Surrogate-model predictions for real and hypothetical materials:

Calculations on monoclinic TaO<sub>5</sub> [P2<sub>1</sub>/m] with ML-rev-vdW-DF2 yield a net moment of 0.009 μB per atom.
With ML-r²SCAN, we obtain for cubic Os<sub>9</sub>Pt<sub>3</sub>Zr<sub>4</sub> [Pm-3m] a largest atomic moment of 0.312 μB.